Estimates, from a fitted model

# ML-estimated surface electron affinity [eV]; ML-estimated Debye characteristic temperature [kelvin]
barium yttrium telluride (Ba5Y4Te11) = 3.08 180
O0.9Sb0.1 = 5.09 240
thallium tin chloride (TlSnCl3) = 2.91 140
RuS1.8124O0.1576 = 4.59 530
Br3 H5 N2 S1 Sn1 = 3.77 180
F1 Ge1 H6 N1 O3 = 2.41 390
Cu1.5Ag0.3Se = 3.89 200
CuRb = 1.93 120
F = 4.35 160
OH6NSnCl3 (Pc) = 2.86 220
samarium scandium sulfide (Sm0.6Sc1.4S3) = 4.56 350
As1 Cr1 Rb3 Sb2 = 2.14 140
Ba1 Cu5 Ge1 S3 Se4 = 4.08 250
terbium selenide (Tb2Se3) = 4.41 240
NaGdSrSe3 = 2.61 230
CdHg3.97Ca0.03C6O6Br4N6 = 3.46 160
rubidium nitride (Rb3N) = 1.77 100
zinc tin nitride (Zn0.9Sn1.1N2) = 4.65 440
rubidium tungsten fluoride (Rb2WF8) = 3.50 180
cesium potassium arsenide (CsK2As) = 0.90 160
mercury tin nitride (Hg1.37Sn0.63N2) = 4.69 240
CdAg2GeSe4 = 4.83 180
rubidium cadmium iodide (RbCdI3) = 2.89 110
H5SnCN2Cl3 = 3.41 200